Crystal & Space group & System & Method & Surface energy [J m⁻²] \\
\hline
Al12Cd4Sb5As11 & Pmmm & (012) surface & ML-r²SCAN+rVV10 & 0.79 \\
BCs₃O₁₂Se₃ & P2₁/c & (001) slab & ML-PBEsol & 0.12 \\
CdF₈HfLi₂ & I4̄ & (110) slab & ML-r2SCAN & 0.60 \\
Ga₃N₂Sr₇ & Cmmm & (130) slab & ML-r²SCAN+rVV10 & 0.68 \\
CuScSe₄Si & I4̄ & (301) slab & ML-r2SCAN & 0.42 \\
AsSi₂Zr & Pmn2₁ & (100) slab & ML-r²SCAN+rVV10 & 1.50 \\
Ag₃Bi₂Sb & Cmcm & (100) slab & ML-RPBE & 0.22 \\
Bi₃S₁₂Tb₅ & P1̄ & (201̄) slab & ML-r2SCAN & 0.46 \\